Formula; Symmetry; System; Functional; Surface formation energy [J/m2]
V4BN2; Cmcm, #63; (021) surface plane; ML-r²SCAN; 2.7